Machine-learning estimates for known or invented materials (not calculations).

* Sr8Mn2FePt8 [C2/m], (010) surface: ML-r²SCAN E$_{surf}$ 0.8 J/m²
* ZnTlPb [P4/nmm], (001) surface: ML-r2SCAN+rVV10 E$_{surf}$ 0.4 J/m²
* Ni3Ga [P4/mmm], (100) surface: ML-r²SCAN E$_{surf}$ 2.2 J/m²
* BeHgHf$_2$As$_4$(100) slab [No. 82]: ML-r²SCAN E$_{surf}$ 0.6 J/m²